Neural-network predictions for possibly hypothetical materials:

ZnBeTe2 (P3m1), Ni dopant on a Be site | ML-HSE06 (remark: further charges may be stable) | (0/−) CTL above the VBM 0.93 eV
Li2Pt(BrO3)6 (P3), interstitial H atom | ML-HSE06 (remark: further charges may be stable) | (0/−) CTL above the VBM 2.77 eV
Sr2Zr3O8 (C2/m), Li dopant on a Sr site | ML-DD-RSH-CAM (remark: further charges may be stable) | (0/−) CTL above the VBM 2.26 eV
dizinc pyrophosphate (Zn2P2O7) (C2/m), Ag dopant on a Zn site | ML-HSE06 (remark: further charges may be stable) | (0/−) CTL above the VBM 2.06 eV